These calculated values have been blurred a little, so none is exact.

Going by approximate r²SCAN, the upper-bound migration barrier for 3D percolation for Ta_i diffusion in hexagonal MoS2 (P63/mmc, bulk 2H, neutral, unpaired electrons: 5) (remark: In r2SCAN a form with the displaced host atom further from the guest, or the host further rearranged, lies up to 0.6 eV below the lowest compact form; If the spin changes on the way, to 1 unpaired electrons, the barrier in r2SCAN could be as low as 1.76 eV; If the spin changes on the way, to 3 unpaired electrons, the barrier in r2SCAN could be as low as 1.78 eV) should be 3.51 eV.
According to approximate r²SCAN, the upper-bound migration barrier for 3D percolation for Ti migration by the interstitial mechanism in ZrSiO4 (I41/amd, zircon-type, charge +2, unpaired electrons: 2) equals about 3.30 eV.
Property: upper-bound migration barrier for 3D percolation; system: Br_i diffusion in trigonal SiO2 (P3221, α-quartz, -1 charge state) (remark: The lowest form's or the saddle's largest moves, in the smaller cell and then in HSE06, add up to over 0.8 Å, so HSE06's value is less sure); approximate r²SCAN value: 1.13 eV.
Property: upper-bound migration barrier for 3D percolation; system: Ni_i diffusion in orthorhombic HfO2 (Pca21, polar orthorhombic, +2 charge state, unpaired electrons: 2); approximate r²SCAN value: about 3.71 eV.
The approximate r²SCAN data give the upper-bound migration barrier for 3D percolation for diffusion of the S_O-V_O complex in hexagonal BeO (P63mc, wurtzite, neutral) (remark: At the highest saddle the closed shell isn't the lowest electronic state) as 5.34 eV.
Approximate r²SCAN predicts the (0 1 0) in-plane migration barrier (upper bound) for Br_i diffusion in orthorhombic HfO2 (Pca21, polar orthorhombic, -1 charge state) (remark: In r2SCAN a form with the displaced host atom further from the guest, or the host further rearranged, lies up to 0.3 eV below the lowest compact form) to be about 0.95 eV.
The short answer is that the approximate r²SCAN upper-bound migration barrier for 3D percolation for Co_i diffusion in monoclinic ordered Hf0.5Zr0.5O2 (Pc, ordered ferroelectric, +3 charge state) (remark: At the highest saddle the closed shell isn't the lowest electronic state; If the spin changes on the way, to 2 unpaired electrons, the barrier in r2SCAN in the smaller cell could be as low as 3.18 eV; If the spin changes on the way, to 4 unpaired electrons, the barrier in r2SCAN could be as low as 2.86 eV; If the spin changes on the way, to 4 unpaired electrons, the barrier in HSE06 could be as low as 2.88 eV) is 4.6 eV.
The upper-bound migration barrier for 3D percolation for Li migration by the vacancy mechanism in ZnO (P63mc, wurtzite, on Zn's site, paired with a vacancy of Zn, charge -3) (remark: The guest and the vacancy have formal charges of one sign, so they may repel, and be kept together only by the definition), according to approximate r²SCAN, is 1.00 eV.
Modelling Si_i diffusion in tetragonal GeO2 (P42/mnm, rutile, +4 charge state) with approximate r²SCAN, one finds that the upper-bound migration barrier for 3D percolation is about 1.5 eV.
In this work, the upper-bound migration barrier for 3D percolation for Ta migration by the interstitial mechanism in SnO2 (P42/mnm, rutile, charge +3) (remark: At the lowest form or the saddle a carrier is only weakly bound, and spreads over much of the supercell) at the approximate r²SCAN level is about 2.8 eV.
The predicted upper-bound migration barrier for 3D percolation for Cl_i diffusion in monoclinic Ga2O3 (C2/m, β-phase, -1 charge state), using approximate r²SCAN, is about 2.3 eV.
Approximate r²SCAN upper-bound migration barrier for 3D percolation for diffusion of the B_Ga-V_Ga complex in monoclinic Ga2O3 (C2/m, β-phase, -3 charge state): about 3.5 eV.
Approximate r²SCAN (0 1 0) in-plane migration barrier (upper bound) for Au_i diffusion in orthorhombic HfO2 (Pca21, polar orthorhombic, -1 charge state) (remark: In r2SCAN a form with the displaced host atom further from the guest, or the host further rearranged, lies up to 0.1 eV below the lowest compact form): 1.53 eV.
As for Li migration by the vacancy mechanism in ZnO (P63mc, wurtzite, on Zn's site, paired with a vacancy of Zn, charge -3) (remark: The guest and the vacancy have formal charges of one sign, so they may repel, and be kept together only by the definition), the upper-bound migration barrier for 3D percolation with approximate r²SCAN comes out at 1.44 eV.
